Values estimated by a neural network (not calculations).

compound  space group  theory  vibrational Helmholtz free energy at 298 K [meV atom⁻¹]
Mn3Ge  Pm-3n  ML-DFT (r2SCAN)  -14
Sr9Mg6Si4Ir3O30  R-3c  ML-DFT (r2SCAN)  43
C12H22N2O2Te2  P-1  ML-r2SCAN+rVV10  191
ordered Mg0.5Zn0.25Cd0.25SiP2  I-4  ML-DFT (r2SCAN)  19
GeCoScO4  P4_122  ML-r2SCAN+U  42
Zr6Sc6GeP4  P4/mbm  ML-DFT (r2SCAN)  -6
Th3TlC  Pm-3m  ML-DFT (r2SCAN)  -54
CaBeH4  Cmc2_1  ML-DFT (r2SCAN)  144
Ta5In2C3  R-3m  ML-DFT (r2SCAN)  13
As  P-3m1  ML-r2SCAN+rVV10  -30
Np(AsO4)F  P2_1/c  ML-DFT (r2SCAN)  32
CaFe2O6  P4_2/mnm  ML-DFT (r2SCAN)  45
BaBe2Sb2  Pnma  ML-r2SCAN+rVV10  -14
Li15Si4  I-43d  ML-DFT (r2SCAN)  21
Ba3Sn2O7  Cmc2_1  ML-DFT (r2SCAN)  11
Cu3Ni5  Cmmm  ML-DFT (r2SCAN)  -5
LaNi4Si  Cmmm  ML-DFT (r2SCAN)  -14
Ba3ZnAs2O9  P-3m1  ML-DFT (r2SCAN)  25
Ba2YAu5S6  P2_1  ML-DFT (r2SCAN)  -45
ZnSiTeO6  P312  ML-DFT (r2SCAN)  65
Ra3MgSb2O9  P-3m1  ML-DFT (r2SCAN)  21
RaCrO4  Pmma  ML-DFT (r2SCAN)  23
Cs4Be4HgCI13  I-42m  ML-r2SCAN+rVV10  -65
LaZr2F11  Ibam  ML-DFT (r2SCAN)  11